Approximate values: calculated results with some random noise added.

According to approximate r²SCAN, the upper bound on the migration barrier in the (2 0 $\bar{1}$) plane for manganese hopping between interstitial positions in Al2 O3 (C2/m, #12, θ-phase, 2+ charge state, unpaired electrons: 5) equals 1.61 eV.
Within the approximate HSE approximation, the ε(2-/4-) − E$_v$ for a vacancy of Sc next to interstitial H in cubic Sc2O3 (Ia-3) takes the value 5.42 eV.
The barrier to migration along the (0 0 1) plane obtained with approximate r²SCAN for Y migration by the vacancy mechanism in La2O3 (P-3m1, hexagonal, on La's site, paired with a vacancy of La, charge -3) is 1.96 eV.
For a system consisting of a vertical ZrSe$_3$/WSi$_2$N$_4$ heterostructure of monolayers, the approximate r²SCAN+rVV10 with HSE06 band edges barrier height for electrons going from the bottom layer to the top layer is about -2.06 eV.
If approximate HSE is used for a pair made of hafnium on the lanthanum site and silicon on the lanthanum site in hexagonal La$_2$O$_3$ (P$\bar{3}$m1, #164), the resulting metastable E$_c$ − ε(2+/+) is about 0.58 eV.
Going by approximate HSE, the metastable ε(-/2-) − E$_v$ for Si on Hf's site next to Sr on Hf's site in monoclinic HfO2 (P21/c) should be about 1.4 eV.
Going by approximate HSE06 + SOC, the barrier height for holes going from the first layer to the second layer for InAs0.5625Sb0.4375/Zn0.5625Cd0.4375S0.0625Te0.9375 on InAs0.5625Sb0.4375(110) (remark: a layer has next to no gap) should be 0.47 eV.
In the approximate HSE description of a pair made of chlorine on the tellurium site and hydrogen at an interstitial site in zinc-blende ZnTe, the E$_b$ (energy cost of separating the pair) for neutral defects is 2.9 eV.
For the partitioning energy (bulk AlAs minus bulk GaAs) of a substitutional Be impurity (Al or Ga site) at the AlAs/GaAs(001) interface (sheet concentration of 1.56×10¹⁴ atoms/cm²), approximate HSE yields about 0.35 eV.
In this work, the barrier to migration along the (0 0 1) plane for titanium hopping between interstitial positions in Ga1 N1 (P6$_3$mc, #186, wurtzite, 3+ charge state, unpaired electrons: 1) at the approximate HSE level is 1.43 eV.
Note that the approximate r²SCAN with HSE06 band edges electron Schottky barrier for V3Ge on GaP(001) (remark: this method failed its lab check) is about 1.8 eV.
For ML ZrSe$_2$ on a Ti (10$\bar{1}$1) electrode (remark: the sheet didn't stay whole), approximate r²SCAN+rVV10 gives the W$_{ad}$ (unrelaxed) as 2.5 J m-2.
